| compound | symmetry | method | ω_p [eV] |
|---|---|---|---|
| monoclinic Y6Ag2C | P21/c | ML-DFT-r2SCAN | 1.45 |
| tetragonal La4Y2Mg3Si4Sn2 | P4/mbm | ML-DFT-r2SCAN | 1.73 |